Machine-learning estimates, not calculations

Within surrogate r2SCAN+rVV10, RuAl (110) on a B-terminated aluminium diboride-structured AlB2 (0001) substrate (remark: this method has passed no lab check, and failed one on pairs that react) is found to have a work of separation of 4.13 J/m².